Surrogate-model predictions

Q: What does ML-r2SCAN+rVV10 give for the cubic YAg(111)/tetragonal AcOBr(001) interface (remark: this method failed a lab check: work of separation)?
A: The work per unit area to separate the interface into two free surfaces is 0.41 J m⁻².

Task: estimate the ML-r2SCAN+rVV10 result for the tetragonal ZrSiS(001)/cubic BaO(100) interface (remark: this method failed a lab check: work of separation).
Answer: work per unit area to separate the interface into two free surfaces 0.51 J m⁻²

Q: What does ML-r2SCAN+rVV10 give for the hexagonal TiB2(0001)/trigonal CaZn2As2(10-11) interface (remark: this method failed a lab check: work of separation)?
A: The work per unit area to separate the interface into two free surfaces is 2.45 J m⁻².

Q: What does ML-r2SCAN+rVV10 give for Cu3Au(111) on Ga2O3(100) (β-gallia structure) (remark: this method failed a lab check: a work of adhesion's change between two substrates)?
A: The reversible work per unit area to separate the interface into two free surfaces is 0.75 J m⁻².

Q: What does ML-r2SCAN+rVV10 give for the orthorhombic AuSn4(001)/tetragonal RuO2(100) interface?
A: The work per unit area to separate the interface into two free surfaces is 1.37 J m⁻².

Q: What does ML-r2SCAN+rVV10 give for the cubic KCl(100)/tetragonal CdGeAs2(101) interface?
A: The work per unit area to separate the interface into two free surfaces is 0.23 J m⁻².

Task: estimate the ML-r2SCAN+rVV10 result for the tetragonal SnO(001)/cubic Ar(111) interface.
Answer: work per unit area to separate the interface into two free surfaces 0.1 J m⁻²

Task: estimate the ML-r2SCAN+rVV10 result for Y(0001) bonded to CaWO4(112) (scheelite structure) (remark: this method failed a lab check: a work of adhesion's change between two substrates).
Answer: reversible work per unit area to separate the interface into two free surfaces 1.77 J m⁻²

Q: What does ML-r2SCAN+rVV10 give for the tetragonal TiGa3(001)/hexagonal TiB2(0001) interface?
A: The work per unit area to separate the interface into two free surfaces is 4.83 J m⁻².

Q: What does ML-r2SCAN+rVV10 give for the cubic BaMoO3(100)/orthorhombic BaMgF4(010) interface (remark: this method failed a lab check: work of separation)?
A: The work per unit area to separate the interface into two free surfaces is 1.12 J m⁻².

Task: estimate the ML-r2SCAN+rVV10 result for Pm-3m FeNi3(111) on R-3 MgPdF6(0001) (remark: this method failed a lab check: work of separation).
Answer: work per unit area to separate the interface into two free surfaces 2.67 J m⁻²

Task: estimate the ML-r2SCAN+rVV10 result for the monoclinic TiO(20-1)/tetragonal CoGa3(100) interface.
Answer: work per unit area to separate the interface into two free surfaces 2.31 J m⁻²